Surrogate-model predictions

Crystal & Method & Remark & Result \\
\hline
InGaO3 (0001) (P63/mmc)/SrGd2O4 (100) (Pnma) & estimated r2SCAN+rVV10 & - & interface separation energy 2.1 J/m² \\
PtTe2 (0001) (P-3m1)/Cu3Al (001) (Pmmn) & estimated r2SCAN+rVV10 & - & interface separation energy 1.12 J/m² \\
WN (10-12) (P-6m2)/Ba2PdF6 (100) (Cmce) & estimated r2SCAN+rVV10 & this method failed a lab check: work of separation & interface separation energy 1.79 J/m² \\
P-6m2 ZrTe(10-10) on P6/mmm LaGa2(0001) & estimated r2SCAN+rVV10 & - & interface separation energy 1.91 J/m² \\
InTe (100) (Fm-3m)/ZnAl2Te4 (100) (I-4) & estimated r2SCAN+rVV10 & this method failed a lab check: work of separation & interface separation energy 0.23 J/m² \\
LaCu2 (0001) (P6/mmm)/TbMg (100) (Pm-3m) & estimated r2SCAN+rVV10 & - & interface separation energy 2.51 J/m² \\
P4/nmm PaAs2(001) on I4/mcm Mo2B(001) & estimated r2SCAN+rVV10 & - & interface separation energy 3.87 J/m² \\
LiF (100) (Fm-3m)/Pb2ZrTiO6 (100) (I4mm) [perovskite (110)] & estimated r2SCAN+rVV10 & - & interface separation energy 0.62 J/m² \\
BaSnO3 (100) (Pm-3m)/KLuS2 (10-14) (R-3m) & estimated r2SCAN+rVV10 & - & interface separation energy 1.99 J/m² \\
MoSi2 (101) (I4/mmm)/SrS (100) (Fm-3m) & estimated r2SCAN+rVV10 & this method failed a lab check: work of separation & interface separation energy 0.9 J/m² \\
Cmc21 MoP2(010) on P63mc AlN(11-20) & estimated r2SCAN+rVV10 & this method failed a lab check: work of separation & interface separation energy 1.19 J/m² \\
RbNdS2 (10-11) (R-3m)/Sb2S3 (101) (Pnma) & estimated r2SCAN+rVV10 & - & interface separation energy 0.47 J/m² \\
BeS (110) (F-43m)/Sr4P2O (001) (I4/mmm) & estimated r2SCAN+rVV10 & - & interface separation energy 0.95 J/m² \\
TaNi2 (112) (I4/mmm)/Ag (111) (Fm-3m) & estimated r2SCAN+rVV10 & - & interface separation energy 2.61 J/m² \\
BaBr2 (101) (Pnma)/MgGeN2 (100) (Pna21) & estimated r2SCAN+rVV10 & - & interface separation energy 0.88 J/m² \\
BaWO4 (001) (scheelite type) with a Pb (001) overlayer & estimated r2SCAN+rVV10 & this method failed a lab check: a work of adhesion's change between two substrates & work of interfacial separation per unit area 0.31 J/m² \\
I4/mcm Co2B(101) on P63/mmc BN(0001) & estimated r2SCAN+rVV10 & this method failed a lab check: work of separation & interface separation energy 0.4 J/m² \\
R3m NiS(11-20) on I4/mmm MoSi2(101) & estimated r2SCAN+rVV10 & - & interface separation energy 2.13 J/m² \\
P42/nmc HfO2(100) on Ia-3 Lu2O3(110) & estimated r2SCAN+rVV10 & - & interface separation energy 3.27 J/m² \\
Co (111) (Fm-3m)/VH2 (110) (Fm-3m) & estimated r2SCAN+rVV10 & - & interface separation energy 3.63 J/m² \\
P-6m2 WN(0001) on Ibam SiSe2(100) & estimated r2SCAN+rVV10 & this method failed a lab check: work of separation & interface separation energy 2.32 J/m² \\
ThGe (100) (Fm-3m)/Zr (10-11) (P63/mmc) & estimated r2SCAN+rVV10 & - & interface separation energy 2.82 J/m² \\
SrNb4O6 (001) (P4/mmm)/InP (100) (F-43m) & estimated r2SCAN+rVV10 & this method failed a lab check: work of separation & interface separation energy 1.34 J/m² \\
I-42m Cu2CdGeTe4(110) on Fm-3m BaS(100) & estimated r2SCAN+rVV10 & - & interface separation energy 0.52 J/m² \\
AlN (11-20) (P63mc)/BeTe (110) (F-43m) & estimated r2SCAN+rVV10 & - & interface separation energy 0.75 J/m² \\
CdBr2 (0001) (P63mc)/ThOS (001) (P4/nmm) & estimated r2SCAN+rVV10 & - & interface separation energy 0.24 J/m² \\
ZrO2-terminated BaZrO3 (001) (cubic perovskite type) with a La (111) overlayer & estimated r2SCAN+rVV10 & this method failed a lab check: a work of adhesion's change between two substrates & work of interfacial separation per unit area 1.67 J/m² \\
Rb2PtCl6 (110) (Fm-3m)/ZnSe (110) (F-43m) & estimated r2SCAN+rVV10 & - & interface separation energy 0.19 J/m² \\
I4122 CdAs2(100) on F-43m GaN(110) & estimated r2SCAN+rVV10 & - & interface separation energy 1.08 J/m² \\
YSi (111) (CrB type) with a Pb (111) overlayer & estimated r2SCAN+rVV10 & this method has passed no lab check, and failed one on pairs that react & work of interfacial separation per unit area 1.17 J/m² \\
C2 Ni5Ge3(100) on Fm-3m Li3Sb(100) & estimated r2SCAN+rVV10 & this method failed a lab check: work of separation & interface separation energy 2.05 J/m² \\
HoAs (100) (Fm-3m)/PtSn (10-10) (P63/mmc) & estimated r2SCAN+rVV10 & - & interface separation energy 1.25 J/m² \\